Co30MnFeO32 (P4/mmm) by ML-r2SCAN+U → average electron effective mass 3.3 m_0
YTa2Nb5Bi2Pd (I4/mmm) by ML-r2SCAN+rVV10 → predicted energy gap 0.00 eV
ZnGeAs2 (I-42d), v_As, defect formation energy minimized over growth conditions by ML-r2SCAN with HSE06 band edges (remark: further charges may be stable) → formation energy (E_F = E_g/2) 1.70 eV
Ba2HgO2Cl2 (C2/m) by ML-r2SCAN and HSE06 → static dielectric constant ε_0 9.4
amorphous Ga14Ge24Si42S20 by ML-r2SCAN+D3 (remark: a learned potential made the glass) → ΔE_form -0.28 eV atom⁻¹
MgRuGa4 (I4/mcm) by ML-r2SCAN → intraband plasma frequency 3.65 eV
Ni3RhB4 (Pm) by ML-r2SCAN → shear modulus μ 99 GPa
wurtzite-derived Mg2PN3, P_Mg–Mg_P double antisite, charge: 0 by ML-r2SCAN → formation energy of a close antisite pair 4.50 eV
Gd2NH3 (Pn-3m), (100) surface by ML-r2SCAN → r²SCAN adsorption energy of F -1.95 eV
NbSe2–ML WSi2N4 interface by ML-r2SCAN+rVV10 with HSE06 band edges (remark: this method failed a lab check) → n-SBH 2.36 eV
DyAlBr6 (P312) by ML-r2SCAN+rVV10 → hole effective mass m_p* 2.82 m_0
W(110)–ML PdS2 interface by ML-r2SCAN+rVV10 → work of adhesion W_adh for rigid separation 4.94 J/m²
TaInGa (P-62m) by ML-PBEsol → ρ(300 K) 62 micro-ohm cm
Be3Al12ZnO22 (P2_1) by ML-r2SCAN → average electron effective mass 0.45 m_0
Sc2ZrFe3Ge3 (Pnma) by ML-r2SCAN → bulk modulus K 117 GPa
P-3m1 MgCl2(0001) on C2/m AlNbO4(001) by ML-r2SCAN+rVV10 with HSE06 band edges → VBO (MgCl2 − AlNbO4) -0.61 eV